Estimated by a model fitted to DFT

monoclinic HfO2 (P21/c, No. 14), Na-on-Hf substitution next to a N interstitial defect | ML-estimated HSE06 | E_bind (isolated defects minus complex) for (Na_Hf–N_i) (q = +3) from Na_Hf (q = 0) + N_i (q = +3) 1.73 eV